Properties predicted by machine learning for possibly hypothetical materials

ML-r2SCAN+rVV10 run on amorphous Pb30Te29Y23Bi18 oxide (remark: a learned potential made the glass) finished: material density = 6.77 g/cm³
ML-r2SCAN+rVV10 run on amorphous P48Zn23Ge22Zr7 oxide (remark: a learned potential made the glass) finished: material density = 3.46 g/cm³
ML-r2SCAN+rVV10 run on amorphous Zn72W22As6 oxide (remark: a learned potential made the glass) finished: material density = 5.92 g/cm³
ML-r2SCAN+rVV10 run on amorphous Cu43In34Zn23 oxide (remark: a learned potential made the glass) finished: material density = 6.13 g/cm³